Task: estimate the ML-r²SCAN result for the amorphous Al$_{2}$O$_{3}$/Zn$_{3}$Sb interface (remark: a learned potential made the glass).
Answer: work per unit area to separate the interface without relaxation 0.72 J m-2